## tetragonal LiAg2PO4 in No. 82, F incorporated on the O sublattice (FO)
ML-hybrid DFT (HSE06) results
remark: further charges may be stable
(+/0) CTL above the VBM: 2.34 eV

## Ti2Sn3O10 in Pca21, O vacancy
ML-r²SCAN with HSE06 band edges results
remark: further charges may be stable
(+/0) CTL above the VBM: 3.13 eV

## trigonal BaSb2O6 (barium antimonate) in No. 162, H in an interstitial position (H(i))
ML-DD-RSH-CAM results
remark: further charges may be stable
(+/0) CTL above the VBM: 6.18 eV

## La4Sn3Ge6N16 in P4/nmm, O on N's site
ML-r²SCAN with HSE06 band edges results
remark: further charges may be stable
(+/0) CTL above the VBM: 2.62 eV